Estimates, from a fitted model

Columns: ML-estimated bulk modulus K [GPa]; ML-estimated volume per atom V₀ [Å³]; ML-estimated room-temperature thermal conductivity [W/m·K]
Nb2 O6 Rb1 | 90, 15.34, 1.82
Co1 O4 S2 | 37, 13.71, 3.01
Ge4 Sc5 | 90, 19.59, 2.48
F13 S1 Si1 Y1 Zr2 | 55, 15.51, 1.81
CoH2C5S | 19, 12.17, 5.7
CeGe0.38AlSi0.62 | 80, 22.1, 2.45
Al2 O1 Ti4 | 160, 14.31, 5.4
Dy2 Fe2 O7 Sr1 | 160, 12.30, 3.91